Neural-network predictions for possibly hypothetical materials:

When monoclinic CuAl (001) deposited on hexagonal BeO (101̄0), coincidence cell 3 is calculated with ML-r2SCAN+rVV10 with HSE06 band edges (remark: this method failed a lab check), the n-type Schottky barrier is 4.70 eV. We ran ML-r2SCAN+rVV10 with HSE06 band edges on Fe2P-type Pd₂Si (101̄0) deposited on wurtzite-stannite Cu₂CdSiS₄ (010) (remark: this method failed a lab check) and found that its n-type Schottky barrier is 1.10 eV. When Im-3m Fe(110) on Fm-3m K2SiF6(111) is calculated with ML-r2SCAN+rVV10 with HSE06 band edges (remark: this method failed a lab check), the n-type Schottky barrier is 4.50 eV. When cubic PrH₂ (111) deposited on tetragonal BaTiO₃ (100) is calculated with ML-r2SCAN+rVV10 with HSE06 band edges (remark: this method failed a lab check; 4f levels left out), the n-type Schottky barrier is 0.00 eV. When tetragonal CoSn₂ (110) deposited on cubic ScPdSb (110) is calculated with ML-r2SCAN+rVV10 with HSE06 band edges (remark: this method failed a lab check), the n-type Schottky barrier is 0.44 eV. When orthorhombic TiSi (210) deposited on tetragonal CuGaS₂ (110) is calculated with ML-r2SCAN+rVV10 with HSE06 band edges (remark: this method failed a lab check), the n-type Schottky barrier is 0.98 eV. We ran ML-r2SCAN+rVV10 with HSE06 band edges on tetragonal TiAl₃ (112) deposited on orthorhombic GaO₂H (100) (remark: this method failed a lab check) and found that its n-type Schottky barrier is 0.73 eV. When face-centered cubic Al (100) deposited on tetragonal PbTiO₃ (100) is calculated with ML-r2SCAN+rVV10 with HSE06 band edges (remark: this method failed a lab check), the n-type Schottky barrier is 0.26 eV. We ran ML-r2SCAN+rVV10 with HSE06 band edges on Cu3Au-type VIr₃ (100) deposited on cubic PbSe (110) (remark: this method failed a lab check) and found that its n-type Schottky barrier is -0.29 eV. When cubic RuAl (100) deposited on orthorhombic Ag₂SO₄ (111), coincidence cell 2 is calculated with ML-r2SCAN+rVV10 with HSE06 band edges (remark: this method failed a lab check), the n-type Schottky barrier is 0.92 eV. When orthorhombic Ni₂Si (001) deposited on tetragonal KrF₂ (112) is calculated with ML-r2SCAN+rVV10 with HSE06 band edges (remark: this method failed a lab check), the n-type Schottky barrier is 0.96 eV. We ran ML-r2SCAN+rVV10 with HSE06 band edges on MgCu2-type YPt₂ (110) deposited on M-NdNbO₄ (110) (remark: this method failed a lab check; 4f levels left out) and found that its n-type Schottky barrier is 1.13 eV.